Ba4LaScCu10Se12 in C2/m by ML-r²SCAN+rVV10 shifted to the HSE06 gap => refractive index n (λ = 589 nm) 3.2
Na2PbHgF8 in C2/m by ML-r²SCAN shifted to the HSE06 gap => refractive index n (λ = 589 nm) 1.6